Surrogate-model predictions

crystal	method	remark	work of separation [J/m2]
WC-type molybdenum phosphide (10-10)/orthorhombic distrontium silicide (010)	estimated r2SCAN+rVV10	this method failed a lab check: work of separation	2.06
η′-Cu6Sn5(100)/bcc tantalum(110)	estimated r2SCAN+rVV10	-	3.15
tetragonal iron palladium (101)/bcc tungsten(110)	estimated r2SCAN+rVV10	-	4.62
I4/mcm Ta2Ni(110) on Pnnm PtO2(100)	estimated r2SCAN+rVV10	this method failed a lab check: work of separation	6.25
P6/mmm VB2(10-12) on R-3m LiRhO2(10-14)	estimated r2SCAN+rVV10	this method failed a lab check: work of separation	4.14
cubic titanium carbide (100)/δ-ZnCl2(100)	estimated r2SCAN+rVV10	this method failed a lab check: work of separation	0.74
P42/mnm MgF2(101) on R-3 CaSnO3(0001)	estimated r2SCAN+rVV10	-	0.7
orthorhombic ruthenium diboride (110)/cubic V3Sb(110)	estimated r2SCAN+rVV10	-	5.28